These calculated values have been blurred a little, so none is exact

α-Al2O3, nearest-neighbor C_O–La_Al pair by approximate HSE (remark: C_O–La_Al(+4) may not be converged; the host may rearrange around C_O–La_Al(+4); C_O(+4) may not be converged) => pair binding energy for C_O^4+ + La_Al^0 → (C_O–La_Al)^4+ (energy released on pairing) 2.19 eV
ZnGaInO4 in P2/m, #10, nearest-neighbor Li_Zn–Sn_In pair, atomically ordered alloy by approximate HSE => pair binding energy for Li_Zn^- + Sn_In^+ → (Li_Zn–Sn_In)^0 (energy released on pairing) 0.26 eV
MgO, nearest-neighbor Ga_Mg–Ti_Mg pair by approximate HSE => pair binding energy for Ga_Mg^- + Ti_Mg^0 → (Ga_Mg–Ti_Mg)^- (energy released on pairing) 0.09 eV
GaAs, nearest-neighbor Mg_Ga–Te_As pair by approximate HSE => pair binding energy for Mg_Ga^- + Te_As^+ → (Mg_Ga–Te_As)^0 (energy released on pairing) 0.25 eV
o-HfO2 in Pca21, #29, nearest-neighbor Zr_Hf–V_Hf pair by approximate HSE (remark: Zr_Hf–v_Hf(0) has rearranged away from the named sites; the host may rearrange around Zr_Hf–v_Hf(0); Zr_Hf–v_Hf can rearrange into a lower defect; v_Hf(0) can rearrange into a lower defect; the host may rearrange around v_Hf(0); v_Hf can rearrange into a lower defect) => pair binding energy for neutral defects (energy released on pairing) -0.01 eV
ordered Hf0.5Zr0.5O2 in Pc, #7, nearest-neighbor Ga_Hf–H_i pair, atomically ordered alloy by approximate HSE => pair binding energy for Ga_Hf^0 + H_i^+ → (Ga_Hf–H_i)^+ (energy released on pairing) 0.49 eV
diamond (C), nearest-neighbor Al_C–P_C pair by approximate HSE => pair binding energy for Al_C^- + P_C^+ → (Al_C–P_C)^0 (energy released on pairing) -0.6 eV
4H-SiC in P63mc, Cl on C's site next to P on C's site by approximate HSE (remark: Cl_C–P_C(+4) may not be converged) => pair binding energy for Cl_C^3+ + P_C^+ → (Cl_C–P_C)^4+ (energy released on pairing) -1.21 eV
Si, nearest-neighbor Zn_Si–Ni_i pair by approximate HSE => pair binding energy for Zn_Si^0 + Ni_i^0 → (Zn_Si–Ni_i)^0 (energy released on pairing) 1.42 eV
cubic BAs in F-43m, #216, nearest-neighbor Be_B–Si_B pair by approximate HSE => pair binding energy for neutral defects (energy released on pairing) 2.58 eV
zinc-blende GaSb in F-43m, Be on Ga's site next to Si on Sb's site by approximate HSE => pair binding energy for Be_Ga^- + Si_Sb^- → (Be_Ga–Si_Sb)^2- (energy released on pairing) -0.36 eV
hexagonal La2O3 in P-3m1, Zr on La's site next to interstitial O by approximate HSE => pair binding energy for Zr_La^+ + O_i^2- → (Zr_La–O_i)^- (energy released on pairing) 1.05 eV
m-ZrO2, nearest-neighbor La_Zr–F_i pair by approximate HSE (remark: the host may rearrange around La_Zr–F_i(0); the host may rearrange around F_i(0); F_i can rearrange into a lower defect) => pair binding energy for La_Zr^0 + F_i^0 → (La_Zr–F_i)^0 (energy released on pairing) 2.26 eV
GaN, nearest-neighbor Cd_Ga–Cd_Ga pair by approximate HSE => pair binding energy for Cd_Ga^- + Cd_Ga^- → (Cd_Ga–Cd_Ga)^2- (energy released on pairing) -0.48 eV
tungstenite (WS2) in P63/mmc, #194, nearest-neighbor Cl_S–N_S pair by approximate HSE => pair binding energy for Cl_S^+ + N_S^- → (Cl_S–N_S)^0 (energy released on pairing) 1.11 eV
rhombohedral perovskite AlLaO3, nearest-neighbor Ca_La–N_O pair by approximate HSE (remark: Ca_La–N_O(+6) may not be converged) => pair binding energy for Ca_La^+ + N_O^4+ + h⁺ → (Ca_La–N_O)^6+ (energy released on pairing) 2.04 eV